Surrogate-model predictions for possibly hypothetical materials (not first-principles results)

Task: estimate the ML-r2SCAN result for Hf10Ni5B3C3 (P2/m).
Answer: predicted energy gap 0.00 eV